crystal & space group & case & theory & remark & result \\
\hline
H$_{17}$C$_{21}$BrN$_8$O$_4$ & P2$_1$, monoclinic & - & ML-r²SCAN+rVV10 & - & electron effective mass 11.0 electron masses \\
Hg0.4375Cd0.5625Se/GaSb on Zn0.03Cd0.97S(110) & - & - & ML-HSE06 + SOC & this method failed a lab check & electron barrier from the first layer into the second 1.09 eV \\
Sc$_3$Rh$_4$Sn & R$\bar{3}$m, rhombohedral & - & ML-r²SCAN & - & plasma frequency 3.44 eV \\
CaSiP$_2$ & Fdd2, orthorhombic & - & ML-r²SCAN & - & static dielectric constant 16.3 \\
KSr3SbO6 & C2/c & - & ML-r²SCAN & - & electron effective mass 0.43 electron masses \\
LiBaGe2 & Pnma & - & ML-r²SCAN & - & formation energy -0.59 eV per atom \\
Nb$_2$B (1 0 1) & I4/mcm, tetragonal & - & ML-r²SCAN & - & surface energy 2.92 J/m² \\
Sr$_2$TaN$_3$ & Cmc2$_1$, orthorhombic & paired N-on-Ta and Ta-on-N antisites, charge: 0 & ML-r²SCAN & - & energy to exchange two nearby atoms 8.36 eV \\
AlRhF$_6$ & Fm$\bar{3}$m, cubic & - & ML-r²SCAN & - & electron effective mass 1.47 electron masses \\
Ta$_2$C/AlAs(110) interface & - & - & ML-r²SCAN & - & interface energy 1.50 J/m² \\
Ba8YMn3O16 & P-1 & - & ML-r²SCAN+U & - & shear modulus 46.9 GPa \\
Si$_3$Be gate on a-SiO$_2$ & - & - & ML-r²SCAN & a learned potential made the glass & unrelaxed work of separation 1.19 J/m² \\
AsI$_3$ & R$\bar{3}$, rhombohedral & Se$_\text{As}$ defect & ML-HSE06 & further charges may be stable & transition level above valence band (+1/0) 1.09 eV \\
crystalline IrV gate on a-Al$_2$O$_3$ & - & - & ML-r²SCAN & a learned potential made the glass; this method failed a lab check & effective work function 4.60 eV \\
Pt(111) on Y2SiO5(−111) (X2 oxyorthosilicate structure) & - & - & ML-r²SCAN+rVV10 with HSE06 band edges & - & electron barrier 3.90 eV \\
Fm-3m NdN(100) on Ia-3 Dy2O3(110) & - & - & ML-r²SCAN+rVV10 with HSE06 band edges & 4f levels left out & valence offset (film less substrate) 2.75 eV \\
NiSb$_2$Se$_4$ & C2/m, monoclinic & F$_\text{i}$ defect, growth conditions giving the lowest defect formation energy & ML-r²SCAN+rVV10 with HSE06 band edges & further charges may be stable & formation energy with Fermi level in mid gap 0.71 eV \\
Be$_2$Si$_2$SbAs$_3$ (1 1 $\bar{1}$) & C2, monoclinic & - & ML-r²SCAN+rVV10 & - & surface energy 1.03 J/m² \\
K$_x$Na$_{1-x}$TaO$_3$ (x = 0.5)/SrGeO$_3$ heterostructure, pseudomorphic on BaSn$_{0.25}$Ti$_{0.75}$O$_3$(001) & - & - & an ML model of a dielectric-dependent hybrid + SOC & this method failed a lab check & electron barrier from the first layer into the second -1.47 eV \\
CoZr$_4$Ga$_2$ & P4$_2$/mnm, tetragonal & - & ML-r²SCAN & - & shear modulus 51 GPa \\
Nb$_8$V$_2$N$_3$ (1 1 2) & I4$_1$/amd, tetragonal & - & ML-r²SCAN & - & work function 3.65 eV \\
Mo$_2$N & C2/m, monoclinic & - & ML-r²SCAN & - & formation energy -0.33 eV per atom \\
stack of two OsS$_2$ monolayers & - & - & ML-r²SCAN+rVV10 & this method failed a lab check & work of separation 0.448 J/m² \\
AgBr(100)/CuGaS$_2$(101) junction & - & - & ML-r²SCAN+rVV10 with HSE06 band edges & - & valence offset (film less substrate) -0.39 eV \\
rhombohedral GeTe(11$\bar{2}$0) grown on SrAgP(0001) & - & - & ML-r²SCAN+rVV10 & this method failed a lab check & work of separation 0.88 J/m² \\
Y$_6$ScInTe$_6$S$_6$ & P2$_1$/m, monoclinic & yttrium diffusing interstitially, ion charge: 3, path: the easiest & ML-HSE06 on a learned potential's paths & - & migration barrier 1.72 eV \\
Sr$_3$Y$_5$Mo$_3$O$_{15}$ & C2, monoclinic & - & ML-r²SCAN+U & - & electron effective mass 1.45 electron masses \\
HfAs2O7 & Cc & (20-1) surface & ML-r²SCAN & - & ionization energy 8.23 eV \\
Ni4B3 on InAlAs2(110) & - & - & ML-r²SCAN & - & interface energy 1.21 J/m² \\
non-crystalline zirconium magnesium tantalum oxide (Mg/(Zr+Mg+Ta) = 0.43, Ta/(Zr+Mg+Ta) = 0.1) & - & - & ML-r²SCAN with HSE06's shift & a learned potential made the glass; this method failed a lab check & estimated Tauc gap 5.17 eV \\
Ca$_4$TiN$_4$ & P$\bar{1}$, triclinic & Ag$_\text{Ti}$ defect & ML-r²SCAN with HSE06 band edges & further charges may be stable & transition level above valence band (0/-1) 1.38 eV \\
Zr$_4$Zn$_2$NiPd$_3$Rh$_4$ & Cmc2$_1$, orthorhombic & - & ML-r²SCAN & - & shear modulus 59 GPa \\